Neural-network predictions (not calculations):

Compound & Theory & Result \\
\hline
rhombohedral BiAlO$_{3}$(11$\bar{2}$0) with an orthorhombic perovskite NaMgF$_{3}$(001) overlayer & ML-r²SCAN+rVV10 with HSE06 band edges & valence-band offset (NaMgF$_{3}$ minus BiAlO$_{3}$) -3.22 eV \\
P63/mmc WS2(0001) on Cmc21 Si2N2O(110) & ML-r²SCAN+rVV10 with HSE06 band edges & valence-band offset (WS$_{2}$ minus Si$_{2}$N$_{2}$O) 1.52 eV \\
marcasite-type OsSb$_{2}$(110) with a tetragonal InGaSb$_{2}$(100) [zincblende (110)] overlayer & ML-r²SCAN+rVV10 with HSE06 band edges & valence-band offset (InGaSb$_{2}$ minus OsSb$_{2}$) 0.66 eV \\
monoclinic TiS$_{3}$(001) with a rhombohedral Ba$_{2}$NF(0001) overlayer & ML-r²SCAN+rVV10 with HSE06 band edges & valence-band offset (Ba$_{2}$NF minus TiS$_{3}$) 0.34 eV \\
orthorhombic SrSi$_{6}$N$_{8}$(100) with a chalcopyrite-type CuPN$_{2}$(110) overlayer & ML-r²SCAN+rVV10 with HSE06 band edges & valence-band offset (CuPN$_{2}$ minus SrSi$_{6}$N$_{8}$) 0.97 eV \\
cubic Si(100) with a rhombohedral GaF$_{3}$(10$\bar{1}$4) overlayer, fit 2 & ML-r²SCAN+rVV10 with HSE06 band edges & valence-band offset (GaF$_{3}$ minus Si) -6.14 eV \\
R-3m KLaO2(0001) on Pnma SrZnO2(100), fit 2 & ML-r²SCAN+rVV10 with HSE06 band edges & valence-band offset (KLaO$_{2}$ minus SrZnO$_{2}$) -0.10 eV \\
cubic Bi$_{2}$Sn$_{2}$O$_{7}$(110) with a cubic PbSe(110) overlayer & ML-r²SCAN+rVV10 with HSE06 band edges & valence-band offset (PbSe minus Bi$_{2}$Sn$_{2}$O$_{7}$) 2.54 eV \\